compound	symmetry	system	theory	remark	(+1/0) charge transition level above the VBM [eV]
barium lutetium oxide BaLu₂O₄	Pnma	Mg_{Lu}	ML-HSE06	further charges may be stable	0.38